Estimates, from a fitted model

Columns: ML-estimated forbidden gap [eV]; ML-estimated formation enthalpy [eV/atom]; ML-estimated total thermal conductivity [W m⁻¹ K⁻¹]; ML-estimated atomic volume [Å³]
MoCrO6 1.76 -1.71 3.63 14.48
trigonal Ge6Te10Pb (P3121) 0.63 -0.17 0.74 30.9
Ta3NaSe2O12 4.11 -2.27 1.92 14.20
Sb1.7Rh0.3Te 0.30 -0.22 1.15 28.6
CoCs2SbAs2 0.62 -0.46 0.96 33.0
InBi1.88Sb0.12S4Cl (C2/m) 1.54 -0.59 0.69 23.9
orthorhombic ZrGd2Se5 (Pnma) 1.05 -1.88 1.12 23.3
RbBiOF0.98H0.02 2.38 -1.88 4.27 21.4
SrNiS2O8 4.74 -2.00 2.93 12.05
La1.96Y0.04SO2 4.50 -3.62 5.6 19.51
Ca0.98Ba0.02Al4O7 6.59 -3.48 5.8 12.51
Pd6Mo3AlGd3O21 1.61 -2.05 2.99 13.32
CeCs2P2S7 (P21/c) 2.45 -1.31 0.79 28.7
Na0.2K0.8H2N 3.39 -0.35 1.88 13.06
Mn0.49Zn0.51GeN2 2.64 -0.40 13.2 11.89
Mo0.3W0.7S2 2.05 -0.92 81 17.77
monoclinic Ta2K3SiS11 (Cc) 2.30 -1.09 0.94 24.7
Tl2AsIrSe4 0.99 -0.32 0.64 25.3
Li0.7Ag0.3LaSe2 2.25 -1.84 0.94 24.4
Rb0.08Cs1.92KBiCl6 3.32 -1.80 0.421 34.6
Sr2As0.4P0.6 0.61 -1.02 1.15 32.6
Si2S3 3.23 -0.73 5.6 23.2
tetragonal NdSF0.85Cl0.15 (P4/nmm) 2.74 -3.17 2.26 18.59
Li3.8K0.2CaB2O6 6.71 -2.70 2.67 10.16